Rough figures, taken from calculations and perturbed at random

Within approximate hybrid DFT (HSE06), the nitrogen-titanium pair (N_O–Ti_Hf) in baddeleyite-type HfO2 is found to have a binding energy (positive if they attract) (N_O(-1) + Ti_Hf(-2) → N_O–Ti_Hf(-3)) of -0.69 eV.
The gallium-sodium pair (Ga_Zn–Na_Zn) in wurtzite ZnO was studied in approximate hybrid DFT (HSE06) (remark: a level of Na_Zn may be missing), where its binding energy (positive if they attract) (Fermi level at mid-gap) equals 0.74 eV.
The germanium-nitrogen pair (Ge_Ga–N_O) in β-Ga2O3 was studied in approximate hybrid DFT (HSE06), where its binding energy (positive if they attract) (Ge_Ga(+1) + N_O(+1) → Ge_Ga–N_O(+2)) equals -0.47 eV.
The calcium-chlorine pair (Ca_Zr–Cl_O) in baddeleyite (ZrO2) was studied in approximate hybrid DFT (HSE06), where its binding energy (positive if they attract) (Ca_Zr(-2) + Cl_O(0) → Ca_Zr–Cl_O(-2)) equals 0.65 eV.
Within approximate hybrid DFT (HSE06), the carbon-vacancy pair (C_O–V_O) in quartz (SiO2) in P3221 (remark: C_O–v_O(0) has rearranged away from the named sites) is found to have a binding energy (positive if they attract) (between neutral defects) of 1.19 eV.
Within approximate hybrid DFT (HSE06), the beryllium-carbon pair (Be_C–C_i) in cubic diamond (C) is found to have a binding energy (positive if they attract) (Fermi level at the conduction band's bottom) of -0.1 eV.
Hf on Al's site next to N on O's site in theta-Al2O3 in C2/m was studied in approximate hybrid DFT (HSE06), where its binding energy (positive if they attract) (Hf_Al(+1) + N_O(+1) → Hf_Al–N_O(+2)) equals -0.55 eV.
The gallium-titanium pair (Ga_Hf–Ti_Hf) in HfZrO4 in Pc (ordered arrangement of the alloy atoms) was studied in approximate hybrid DFT (HSE06), where its binding energy (positive if they attract) (between neutral defects) equals 0.12 eV.
The oxygen-phosphorus pair (O_N–P_N) in hexagonal GaN was studied in approximate hybrid DFT (HSE06), where its binding energy (positive if they attract) (O_N(+1) + P_N(0) → O_N–P_N(+1)) equals -0.2 eV.
Within approximate hybrid DFT (HSE06), the boron-lithium pair (B_Mg–Li_Mg) in periclase (MgO) is found to have a binding energy (positive if they attract) (Fermi level at mid-gap) of 0.92 eV.
Within approximate hybrid DFT (HSE06), the nitrogen-nitrogen pair (N_P–N_P) in zinc-blende GaP is found to have a binding energy (positive if they attract) (Fermi level at the valence band's top) of -0.37 eV.
Within approximate hybrid DFT (HSE06), the gallium-gallium pair (Ga_As–Ga_As) in zinc-blende GaAs is found to have a binding energy (positive if they attract) (between neutral defects) of 0.79 eV.
Within approximate hybrid DFT (HSE06), the chlorine-vacancy pair (Cl_S–V_S) in zinc-blende ZnS (remark: the host may rearrange around Cl_S–v_S(0)) is found to have a binding energy (positive if they attract) (between neutral defects) of 0.93 eV.
The lithium-hydrogen pair (Li_Zn–H_i) in zinc-blende ZnSe was studied in approximate hybrid DFT (HSE06), where its binding energy (positive if they attract) (Li_Zn(-1) + H_i(+1) → Li_Zn–H_i(0)) equals 1.31 eV.
The carbon-vacancy pair (C_Si–V_Si) in zinc-blende SiGe in F-43m (ordered arrangement of the alloy atoms) was studied in approximate hybrid DFT (HSE06) (remark: C_Si–v_Si(0) can rearrange into a lower defect; C_Si–v_Si can rearrange into a lower defect; C_Si(0) can rearrange into a lower defect), where its binding energy (positive if they attract) (between neutral defects) equals 0.06 eV.
Within approximate hybrid DFT (HSE06), the oxygen-sulfur pair (O_N–S_N) in c-BN is found to have a binding energy (positive if they attract) (O_N(-1) + S_N(+1) → O_N–S_N(0)) of 1.39 eV.
Within approximate hybrid DFT (HSE06), the boron-germanium pair (B_Al–Ge_Al) in wurtzite AlN is found to have a binding energy (positive if they attract) (B_Al(0) + Ge_Al(-1) → B_Al–Ge_Al(-1)) of 0.7 eV.
Nb on Mo's site next to interstitial H in 2H-MoS2 in P63/mmc was studied in approximate hybrid DFT (HSE06), where its binding energy (positive if they attract) (between neutral defects) equals 1.35 eV.
The gallium-gallium pair (Ga_Si–Ga_Si) in diamond cubic Si in Fd-3m was studied in approximate hybrid DFT (HSE06), where its binding energy (positive if they attract) (Ga_Si(-1) + Ga_Si(-1) + 2 h⁺ → Ga_Si–Ga_Si(0)) equals 1.09 eV.
Within approximate hybrid DFT (HSE06), Mg on Si's site next to Sc on Si's site in 4H-SiC in P63mc is found to have a binding energy (positive if they attract) (Mg_Si(-1) + Sc_Si(-1) → Mg_Si–Sc_Si(-2)) of -0.24 eV.
The phosphorus-phosphorus pair (P_Ge–P_Ge) in diamond-cubic Ge in Fd-3m was studied in approximate hybrid DFT (HSE06), where its binding energy (positive if they attract) (P_Ge(+1) + P_Ge(+1) → P_Ge–P_Ge(+2)) equals -0.46 eV.
Within approximate hybrid DFT (HSE06), F on O's site next to a vacancy of Ge in α-quartz GeO2 in P3121 (remark: F_O–v_Ge can rearrange into a lower defect; v_Ge can rearrange into a lower defect) is found to have a binding energy (positive if they attract) (F_O(+1) + v_Ge(-1) → F_O–v_Ge(0)) of 3.07 eV.
Within approximate hybrid DFT (HSE06), the boron-germanium pair (B_Si–Ge_Si) in beta-Si3N4 in P63/m is found to have a binding energy (positive if they attract) (B_Si(-1) + Ge_Si(0) → B_Si–Ge_Si(-1)) of -0.12 eV.
The aluminum-gallium pair (Al_Zn–Ga_Zn) in InGaZnO4 in P2/m (ordered arrangement of the alloy atoms) was studied in approximate hybrid DFT (HSE06), where its binding energy (positive if they attract) (between neutral defects) equals -0.06 eV.
The magnesium-vacancy pair (Mg_In–V_In) in cubic In2O3 was studied in approximate hybrid DFT (HSE06), where its binding energy (positive if they attract) (Mg_In(-1) + v_In(-2) → Mg_In–v_In(-3)) equals -0.22 eV.
Within approximate hybrid DFT (HSE06), the fluorine-phosphorus pair (F_O–P_Si) in Si2N2O in Cmc21 is found to have a binding energy (positive if they attract) (F_O(+1) + P_Si(+1) → F_O–P_Si(+2)) of -1.75 eV.
Within approximate hybrid DFT (HSE06), the molybdenum-nitrogen pair (Mo_W–N_S) in 2H-WS2 is found to have a binding energy (positive if they attract) (between neutral defects) of 0.02 eV.
The nitrogen-vacancy pair (N_O–V_O) in hexagonal La2O3 was studied in approximate hybrid DFT (HSE06) (remark: a level of N_O–v_O may be missing), where its binding energy (positive if they attract) (N_O(-1) + v_O(-2) → N_O–v_O(-3)) equals -0.18 eV.
F on O's site next to a vacancy of O in rutile SnO2 in P42/mnm was studied in approximate hybrid DFT (HSE06), where its binding energy (positive if they attract) (Fermi level at the conduction band's bottom) equals 0.5 eV.
In on Sn's site next to a vacancy of Sn in α-SnO in P4/nmm was studied in approximate hybrid DFT (HSE06), where its binding energy (positive if they attract) (Fermi level at mid-gap) equals -0.39 eV.